{"compound": "FePtInO5 (iron platinum indium oxide)", "space_group": "I-42d", "method": "ML-r²SCAN+U", "predicted energy band gap [eV]": 1.60}
{"compound": "Y-Ir compound Y6Ir5", "space_group": "Immm", "method": "ML-PBEsol + spin-orbit coupling", "room-temperature resistivity [uOhm cm]": 16.1}
{"compound": "RbLiMoO4", "space_group": "Cc", "system": "Pd on Li's site", "method": "ML-r²SCAN with HSE06 band edges", "remark": "further charges may be stable", "(0/+) level relative to the valence band maximum [eV]": 3.21}
{"compound": "Nb3Pt/AlGaAs2(001) Schottky junction", "method": "ML-r²SCAN with HSE06 band edges", "remark": "this method failed a lab check", "barrier height ΦBn [eV]": 0.85}
{"compound": "Cmcm LaRh(010)/F-43m AlAs(111)A", "method": "ML-r²SCAN+rVV10", "remark": "this method failed a lab check", "ideal work of separation (W_sep) [J/m2]": 1.85}
{"compound": "KCrTc2O6", "space_group": "R3", "method": "ML-r²SCAN+U", "predicted energy band gap [eV]": 1.24}
{"compound": "Cmcm Sr3Sn2O7(100) on I-42d CuGaS2(110)", "method": "ML-r²SCAN+rVV10", "remark": "this method failed a lab check", "ideal work of separation (W_sep) [J/m2]": 0.78}
{"compound": "Co4NiGe (cobalt nickel germanide)", "space_group": "C2/m", "method": "ML-DFT-r2SCAN", "bulk modulus B [GPa]": 194}